Estimates, from a fitted model

For each compound: ML-estimated room-temperature thermal conductivity [W/(cm K)]; ML-estimated formation enthalpy [eV/atom]; ML-estimated volume per atom [Å³/atom]
Rb3AsS4: 0.0093 -1.05 31.2
Fe2Na2B2O7: 0.0491 -2.18 11.00
barium tin telluride (Ba3SnTe4) (space group P4/mmm, No. 123): 0.0095 -1.54 39.7
Rb0.3Cs0.7I: 0.0079 -1.79 47.5
intermetallic Ba5Sn2Au: 0.00492 -0.72 40.4
BiMgSCl2: 0.0088 -1.31 23.9
intermetallic NiRh2: 0.85 0.02 12.96
Tl2CeRb2P2O11: 0.0144 -2.31 16.09
Ag3Zn2Te2As3Se6: 0.00396 -0.25 24.8
praseodymium rhodium oxide (Pr3Rh5O12): 0.051 -2.07 12.22
intermetallic Al5Zn36Ni8: 0.66 -0.22 13.93
Gd2Yb2Er2C6O21: 0.0311 -2.73 12.12
intermetallic CsNa2Ag: 0.207 0.02 41.0
copper cobalt tin sulfide (CuCo0.11Sn1.89S4): 0.0130 -0.49 21.0
titanium niobium selenide (Ti0.92Nb0.08Se2): 0.0319 -1.19 21.7
Au3ClO4: 0.061 -0.12 15.66
Al2BaGeSe6: 0.0069 -1.16 26.6
CsBi0.2Sb0.8S2: 0.0053 -0.80 32.3
lithium hafnium oxide (Li2Hf3O7): 0.0427 -3.45 11.55
gadolinium sodium strontium antimonide (GdNa3Sr3Sb4): 0.0119 -0.95 32.1
Sr2GeSb4S10: 0.0064 -0.81 24.7
Lu2Ho2Er2O21Si6: 0.0391 -3.55 12.72
magnesium copper phosphide (Mg2Cu12P7): 0.166 -0.24 13.86
Sr0.4Ca0.608Mg0.984Mn0.003Fe0.005C2O6 (space group R-3): 0.0375 -2.40 10.82
LiYSe2O8: 0.0301 -1.78 12.27
rhodium bromide (RhBr3): 0.0196 -0.59 25.5
Sc1.14Yb0.86Si2O7: 0.051 -3.52 11.97
CoAlSc2Ce3O10: 0.0264 -3.55 12.50
ScI3: 0.0124 -1.40 38.3
rubidium yttrium bismuth fluoride (Rb2YBiF8): 0.0085 -3.25 16.61
ytterbium cadmium zinc antimonide (YbCd0.08Zn1.92Sb2): 0.0178 -0.53 25.4
GeH3PSe2: 0.0194 -0.16 18.92